Values estimated by a neural network (not simulated directly)

When the Na-V-Sr-Bi compound Na3VSr2Bi3 (Amm2, #38) is calculated with ML-HSE06, the estimated energy gap is 0.69 eV.